{"formula": "Nb2S", "sg": "#57", "xc": "ML-r²SCAN", "vibrational free energy at 200 K [meV atom⁻¹]": 24.4}
{"formula": "BaZnAsF", "sg": "P4/nmm", "xc": "ML-r2SCAN shifted to the HSE06 gap", "refractive index at 589 nm (E ⊥ c)": 3.12}
{"formula": "BaTiSi3O9", "sg": "P-6c2", "case": "at 300 K", "xc": "ML-r²SCAN", "C_V per unit volume [MJ/(m³ K)]": 2.01}
{"formula": "BaPtMg5", "sg": "#123", "xc": "ML-r²SCAN", "C_abs/V of a small sphere in water (400–700 nm) [μm²/μm³]": 23.7}
{"formula": "EuRbAsSe3", "sg": "#14", "xc": "ML-r2SCAN+rVV10", "μ_0M_s [T]": 0.417}
{"formula": "SnPaGe2", "sg": "#123", "xc": "ML-r²SCAN", "interconnect figure of merit ρλ [×10⁻¹⁶ Ω m²]": 8.8}
{"formula": "Zn2Au5Ra5", "sg": "#12", "xc": "ML-r²SCAN", "imaginary part of the dielectric constant due to interband transitions at 5 eV": 4.83}
{"formula": "Pd2Sc5Sb", "sg": "#140", "xc": "ML-r²SCAN", "product of resistivity and electron mean free path along the most favourable axis [×10⁻¹⁶ Ω m²]": 27.1}
{"formula": "Bi2Te3 (bismuth(III) telluride)", "sg": "#6", "xc": "ML-r²SCAN", "ν": 0.263}
{"formula": "Rh3La7", "sg": "#186", "xc": "ML-r²SCAN", "speed of sound (transverse waves) [km/s]": 1.31}
{"formula": "La5Mn45Al6In4", "sg": "P4/mbm", "xc": "ML-r²SCAN", "maximum plasma energy ħω_p [eV]": 1.77}
{"formula": "La8SiSe4S3", "sg": "#166", "xc": "ML-r2SCAN+rVV10", "bulk modulus divided by modulus of rigidity": 1.86}